Learned estimates of DFT results for materials that may not exist (not simulated directly):

With ML-DFT-r2SCAN, we obtain for LaMgAuAl2 (Imm2) an elastic stiffness C11 of 131 GPa. With ML-r2SCAN+rVV10, we obtain for NaTl2LaS3 (P2_1/m) an elastic stiffness C11 of 50 GPa. With ML-DFT-r2SCAN, we obtain for Zr6AgAl5 (Cmmm) an elastic stiffness C11 of 166 GPa. Calculations on BeCd2Se3 (Imm2) with ML-r2SCAN+rVV10 and r2SCAN yield an elastic stiffness C11 of 100 GPa. With ML-DFT-r2SCAN, we obtain for Au6Sb8In (R-3) an elastic stiffness C11 of 104 GPa. With ML-DFT-r2SCAN, we obtain for NdPdO3 (Pnma) an elastic stiffness C11 of 219 GPa. Calculations on Nb2Co3Rh3 (Pmmm) with ML-DFT-r2SCAN yield an elastic stiffness C11 of 321 GPa. With ML-r2SCAN+rVV10, we obtain for In2Ta3S6 (R32) an elastic stiffness C11 of 152 GPa. With ML-DFT-r2SCAN, we obtain for KY14NiAu3C11 (P-42m) an elastic stiffness C11 of 178 GPa. With ML-r2SCAN+rVV10, we obtain for Sc3AlC3 (Pmma) an elastic stiffness C11 of 230 GPa. Calculations on La2GeTe (R-3m) with ML-r2SCAN+rVV10 yield an elastic stiffness C11 of 102 GPa. Calculations on Mg3Pd2Ga4 (C2/m) with ML-DFT-r2SCAN yield an elastic stiffness C11 of 127 GPa.